Estimated by a model fitted to DFT

| Formula | Method | Work of interfacial separation [J/m²] |
|---|---|---|
| P63/mmc Dy(10-10) on P63/mmc NbSe2(0001) | ML-estimated r2SCAN+rVV10 | 2.5 |
| Pm-3m MgAg(100) on Pnma Ni2Si(100) | ML-estimated r2SCAN+rVV10 | 3 |